Surrogate-model predictions

1. ScAuSn(100) on top of CuNbO$_3$(110): ML-r2SCAN+rVV10 W$_{sep}$ 1.51 J/m2
2. SrCaSn(100) on top of GaGeTe(0001): ML-r2SCAN+rVV10 W$_{sep}$ 0.51 J/m2
3. TiAl$_3$(101) on top of SrO(100): ML-r2SCAN+rVV10 (remark: this method failed a lab check: work of separation) W$_{sep}$ 1.53 J/m2
4. Cu$_3$VSe$_4$(100) on top of cubic PbTiO$_3$(100): ML-r2SCAN+rVV10 W$_{sep}$ 0.97 J/m2
5. tetragonal MoO$_2$(100) on top of AgInO$_2$(01$\bar{1}$2): ML-r2SCAN+rVV10 (remark: this method failed a lab check: work of separation) W$_{sep}$ 0.92 J/m2
6. YB$_4$(001) on top of SmRh(100): ML-r2SCAN+rVV10 W$_{sep}$ 4.56 J/m2
7. Ag$_3$Sn(100) on top of Re(0001): ML-r2SCAN+rVV10 W$_{sep}$ 2.9 J/m2
8. NiAl(110) on top of PbI$_2$(0001) [4H polytype]: ML-r2SCAN+rVV10 (remark: this method failed a lab check: work of separation) W$_{sep}$ 0.27 J/m2